# Properties predicted by machine learning for real and hypothetical materials (not calculations)

Compound; Space group; Method; Remark; top zone-centre optical mode [cm⁻¹]
Zn₄SnTe₅; P3m1, trigonal; ML-r2SCAN+rVV10; without LO-TO splitting; 196
In₂Y₆BO; Fm3̄m, cubic; ML-r2SCAN meta-GGA; without LO-TO splitting; 491
AlFeBi₂O₆; R3, rhombohedral; ML-r2SCAN+U; without LO-TO splitting; 699
CuLuPO; R3̄m, rhombohedral; ML-r2SCAN meta-GGA; without LO-TO splitting; 500
HfSr₂Ba₂Sb₂N₂; P2, monoclinic; ML-r2SCAN meta-GGA; without LO-TO splitting; 602
NiCa₂Te₃O₉; P3, trigonal; ML-r2SCAN meta-GGA; without LO-TO splitting; 789
Be15FeS16; I-43m; ML-r2SCAN meta-GGA; without LO-TO splitting; 634
CdHfP2O8; P-3m1; ML-r2SCAN meta-GGA; without LO-TO splitting; 1216
ordered BeSe₀.₇₅S₀.₂₅; P31m, trigonal; ML-r2SCAN+rVV10; without LO-TO splitting; 630
ZnBeS2; Pmn21; ML-r2SCAN+rVV10; without LO-TO splitting; 594
Y2Sc2Te4SO; P2/c; ML-r2SCAN meta-GGA; without LO-TO splitting; 486
WTeS; C222, orthorhombic; ML-r2SCAN+rVV10; without LO-TO splitting; 424
AlGaCaTe₄; P4/nbm, tetragonal; ML-r2SCAN+rVV10; without LO-TO splitting; 338
Ti₂PtO₆; Pnnm, orthorhombic; ML-r2SCAN0; without LO-TO splitting; 829
manganese hexafluorozirconate; Fm3̄m, cubic; ML-r2SCAN+U; without LO-TO splitting; 645
thallium monoselenide; I4/mcm, tetragonal; ML-r2SCAN+rVV10; without LO-TO splitting; 196
cadmium pyroarsenate; C2/m, monoclinic; ML-PBEsol+U; without LO-TO splitting; 927
SrBeAlB₂Se₆F; R3, rhombohedral; ML-r2SCAN meta-GGA; without LO-TO splitting; 847
Sc₂CaSe₂S₂; P2/m, monoclinic; ML-r2SCAN+rVV10; without LO-TO splitting; 333
SnTl₂Rb₂GeO₆; P1̄, triclinic; ML-r2SCAN+U; without LO-TO splitting; 772
ZnScInF6; P312; ML-r2SCAN meta-GGA; without LO-TO splitting; 480
HgMg₂S₃; Cmc2₁, orthorhombic; ML-r2SCAN meta-GGA; without LO-TO splitting; 353
Li3Ti4CoCu11S16; P1; ML-r2SCAN+rVV10; without LO-TO splitting; 460
SrPS₄; P1̄, triclinic; ML-r2SCAN+rVV10; without LO-TO splitting; 625
Al₁₀ZnS₁₆; R3m, rhombohedral; ML-r2SCAN0; without LO-TO splitting; 503
Ca₃SbN; Pnma, orthorhombic; ML-r2SCAN+rVV10; without LO-TO splitting; 465
RbTeBrO₇; Pnma, orthorhombic; ML-HSE06 hybrid DFT; without LO-TO splitting; 967
yttrium oxysulfide; P3̄m1, trigonal; ML-r2SCAN meta-GGA; without LO-TO splitting; 472
CsInBrF7; P-1; ML-r2SCAN meta-GGA; without LO-TO splitting; 592
Mo₂Ag₃Fe₃K₆Cl₂₄; P6₃/m, hexagonal; ML-r2SCAN+U; without LO-TO splitting; 348
ordered Zr₀.₈₇₅Ti₀.₁₂₅O₂; F4̄3m, cubic; ML-GGA-PBEsol; without LO-TO splitting; 738
gadolinium pyrogermanate; C2/m, monoclinic; ML-r2SCAN meta-GGA; without LO-TO splitting; 910